Estimates, from a fitted model

# ML-estimated band-gap energy [eV]; ML-estimated temperature of fusion [K]; ML-estimated Debye temperature [K]
chromium bismuth sulfide CrBiS3 | 0.63, 1244, 257
Tl5Ho2Te10Ga3 | 0.8, 1129, 142
K2In2Te2.9Se0.1S | 1.9, 985, 160
Sm2MnGeO6 | 3.1, 1812, 446
iron cobalt oxide FeCo4O5 | 2.7, 1781, 479
rubidium lead niobium sulfide Rb2PbNb2S11 | 1.8, 958, 192
terbium iron niobium oxide Tb2FeNbO7 | 2.1, 1996, 452
BaYCu0.05Ag0.95S3 | 2.5, 1558, 263
ZrCu3Se4 | 1.6, 1286, 228
zinc palladium fluoride Zn0.95Pd0.05F2 | 6.1, 1177, 406
Cd3Sb2MoO10 | 3.3, 1296, 331
cesium tantalum niobium oxide Cs2Ta0.1Nb3.9O11 | 3.5, 1660, 355
Ge0.1SPb0.9 | 0.8, 1138, 185
thallium trichloride | 3.4, 437, 123
Cs2ZnSi3Te8 | 1.7, 880, 135
sodium lithium oxide Na0.08Li1.92O2 | 3.1, 1064, 680
Ca4As2S0.2Se0.8 | 1.8, 1798, 315
selenium disulphide | 2.2, 401, 164
CuAlSi0.2Ge0.8Se4 | 1.9, 1152, 263
Co2BP2O9 | 4.2, 1332, 553
sodium nickel hafnium oxide NaNi3Hf4O12 | 3.4, 2136, 483
lithium iron fluoride LiFeF3 | 4.7, 1074, 450
BaIn2As4S14 | 2.3, 897, 208
Co6O4S7Sm5 | 0.67, 1577, 299